Estimated by a model fitted to DFT

When a Ti-on-Hf substitution complexed with a K-on-Hf substitution (Ti_Hf–K_Hf) in HfO2 in Pca21 is calculated with estimated hybrid DFT (HSE06), the pairing energy (positive if bound) for neutral defects is 0.91 eV.
When N at an interstitial site complexed with a Cl-on-C substitution (N_i–Cl_C) in 4H-SiC is calculated with ML-hybrid DFT (HSE06), the pairing energy (positive if bound) for (Cl_C-N_i)^2- from Cl_C^1- + N_i^1- is 1.05 eV.
We ran ML-estimated hybrid DFT (HSE06) on an Y-on-Ga substitution complexed with a Be-on-Ga substitution (Y_Ga–Be_Ga) in GaN and found that its pairing energy (positive if bound) for neutral defects is 0.36 eV.